Surrogate-model predictions

* cubic lanthanum monotelluride (100)/cubic FeNi3(110) stack: ML-r2SCAN+rVV10 work of separation 2.2 J/m2
* hexagonal NdGa2(0001)/B32 LiGa(100) stack: ML-r2SCAN+rVV10 work of separation 1.9 J/m2
* P-4m2 InGaAs2(100) [zincblende (110)] on P21/c Ba3As14(010): ML-r2SCAN+rVV10 work of separation 0.5 J/m2
* orthorhombic vanadium monoboride (111)/A15 tungsten(100) stack: ML-r2SCAN+rVV10 work of separation 5.7 J/m2
* I4/mmm Ca4P2O(001) on P63/mmc SrAgP(10-12): ML-r2SCAN+rVV10 work of separation 1 J/m2
* trigonal magnesium iodide (01-11)/orthorhombic zinc monoantimonide (001) stack: ML-r2SCAN+rVV10 work of separation 0.2 J/m2
* NiAs-type rhodium monotelluride (10-11)/tetragonal PdHg(101) stack: ML-r2SCAN+rVV10 work of separation 1.7 J/m2
* C2/m NbAs2(20-1) on Fm-3m NbN(100): ML-r2SCAN+rVV10 work of separation 1.7 J/m2